| formula | space group | case | method | remark | result |
|---|---|---|---|---|---|
| P4̄m2 AlInP₂(001) [zincblende (100)] on Pnma LaAsTe(100) | - | - | ML-r2SCAN+rVV10 with HSE06 band edges | - | valence offset (film less substrate) -0.70 eV |
| Li3V5O8 | P1 | - | ML-r2SCAN | - | predicted band gap 0.17 eV |
| rhombohedral K₄Te₃ | R3̄m, #166 | K/Te site exchange, charge: 0 | ML-r2SCAN+rVV10 | - | energy to exchange two nearby atoms 2.83 eV |
| rhombohedral YRh(BO₃)₂ | R3̄, #148 | - | ML-r2SCAN | - | electronic permittivity 4.29 |
| crystalline CdNb/a-SiO₂ gate stack | - | - | ML-r2SCAN | a learned potential made the glass | unrelaxed work of separation 0.84 J/m² |
| In₀.₇₅Ga₀.₂₅As₀.₃₁₂₅P₀.₆₈₇₅/InₓAl₁₋ₓAs (x = 0.1875) interface, strained to GaAs (110) | - | - | ML-HSE06 with spin–orbit coupling | this method failed a lab check | hole barrier from the first layer into the second 0.23 eV |
| tetragonal BaMnS₂I₈ | I4/mmm, #139 | - | ML-r2SCAN+rVV10 | - | shear modulus 6.8 GPa |
| IrZnSi2 | Pca21 | - | ML-HSE06 | - | predicted band gap 0.00 eV |